| Formula | Space group | System | Method | Remark | Result |
|---|---|---|---|---|---|
| Rb4NbAs3S20 | P-1 | - | ML-r2SCAN meta-GGA | - | direction-averaged phonon thermal conductivity of the isotopically pure crystal at 300 K from the Boltzmann transport equation with r2SCAN 0.3 W/m-K |
| Mn2Cr3BC2(011) surface | Cmcm | - | ML-r2SCAN meta-GGA | - | electron work function 4.4 eV |
| In0.3125Ga0.6875As0.25Sb0.75/InP0.875As0.125 heterostructure grown on InP(110) | - | - | ML-HSE06 with spin–orbit coupling | this method failed a lab check | VBO (In0.3125Ga0.6875As0.25Sb0.75 relative to InAs0.125P0.875) 1.1 eV |
| Zr5Zn4Ga | P4/mmm | - | ML-r2SCAN meta-GGA | - | plasma energy 2.6 eV |
| Pt2InGe | Pmn21 | - | ML-r2SCAN meta-GGA | - | formation energy per atom -0.6 eV per atom |
| SrBF5 | Pbcm | (010) surface, from the bulk band edges | ML-HSE06 hybrid DFT | - | ionisation energy 10.7 eV |
| CdGa4Sb4Te(11-20) surface | R3m | from the bulk band edges | ML-r2SCAN+rVV10 | - | ionisation energy 4.7 eV |
| indium(I) bromide (010) on top of zinc pyrovanadate (110) | - | - | ML-r2SCAN+rVV10 with HSE06 band edges | - | VBO (InBr relative to Zn2V2O7) 3.1 eV |
| MnAl2Br2Cl6 | C2/m | - | ML-r2SCAN+U | - | formation energy per atom -1.6 eV per atom |
| ZrMo2/silicon(111), with Ir segregation | - | - | ML-r2SCAN meta-GGA | - | specific interfacial energy -0.5 J m-2 |
| CsPt(HF2)F4 | C2 | substitutional nitrogen on the hydrogen site | ML-r2SCAN with HSE06 band edges | further charges may be stable | (+1/0) donor level above the valence band 1.1 eV |
| Al2TlCd6Ag3S12 | P-1 | - | ML-r2SCAN+rVV10 | - | formation energy per atom -0.7 eV per atom |
| Ba2PdPt2 | Immm | - | ML-r2SCAN meta-GGA | - | formation energy per atom -0.8 eV per atom |
| ordered K0.25RbNa1.75NbO4 | P21/m | temperature: 300 | ML-r2SCAN meta-GGA | - | direction-averaged phonon thermal conductivity of the isotopically pure crystal at 300 K from the Boltzmann transport equation with r2SCAN 0.9 W/m-K |
| NiCu | P6/mmm | neutral copper monovacancy, Cu-rich conditions | ML-r2SCAN meta-GGA | - | defect formation enthalpy ΔHf 1.4 eV |
| VAgMoCS2O8 | Cmcm | - | ML-r2SCAN+rVV10 | - | compression modulus 72 GPa |
| TiMoN2 | P-6m2 | - | ML-r2SCAN meta-GGA | - | compression modulus 342 GPa |
| Sr3Sn2P6Pd | I4/mmm | - | ML-r2SCAN meta-GGA | - | compression modulus 59 GPa |
| calcium stannate/LaSc0.25Al0.75O3 heterostructure grown on KTaO3(001) | - | - | an ML model of a dielectric-dependent hybrid with spin–orbit coupling | this method failed a lab check | CBO (LaAl0.75Sc0.25O3 relative to CaSnO3) 1.9 eV |
| tantalum carbide (100) on a ScNiBi(100) substrate | - | - | ML-r2SCAN+rVV10 with HSE06 band edges | this method failed a lab check | n-type barrier height 0.3 eV |
| MgBeAl2In2Si2N8 | P-1 | - | ML-r2SCAN meta-GGA | - | direction-averaged phonon thermal conductivity of the isotopically pure crystal at 300 K from the Boltzmann transport equation with r2SCAN 30 W/m-K |
| Pb5SnO8 | P2/m | - | ML-r2SCAN+rVV10 | - | G 21 GPa |
| Co2FeAl(111) on a lithium phosphide (0001) substrate | - | - | ML-r2SCAN+rVV10 with HSE06 band edges | this method failed a lab check | n-type barrier height -0.1 eV |
| LaRu4Sn12 | Im-3 | - | ML-r2SCAN meta-GGA | - | compression modulus 97 GPa |
| Ga0.9375In0.0625As/Al0.75Ga0.25As0.625P0.375 heterostructure grown on Al0.9375Ga0.0625P(001) | - | - | ML-HSE06 with spin–orbit coupling | this method failed a lab check | CBO (Al0.75Ga0.25As0.625P0.375 relative to In0.0625Ga0.9375As) -0.2 eV |
| Zn2Cd2GaSb2N7 | P21/c | - | ML-r2SCAN+rVV10 | - | effective hole mass 1.4 mₑ |
| Hf2TiO6 | P21/c | - | ML-r2SCAN meta-GGA | - | compression modulus 180 GPa |
| Bi(0001) on ZrSiO4(100) (zircon structure) | - | - | ML-r2SCAN+rVV10 with HSE06 band edges | - | n-type barrier height 1.9 eV |
| amorphous La0.48Al0.39Si0.13O1.565 | - | - | ML-r2SCAN+rVV10 | a learned potential made the glass | elastic modulus 88 GPa |
| ScSn2(011) surface | Cmmm | - | ML-r2SCAN+rVV10 | - | electron work function 4.3 eV |
| BaCd2Ti2O7 | Imm2 | - | ML-r2SCAN meta-GGA | - | estimated VBM–CBM gap 2.6 eV |
| In4Te3 | R-3m | - | ML-HSE06 hybrid DFT | - | estimated VBM–CBM gap 0.0 eV |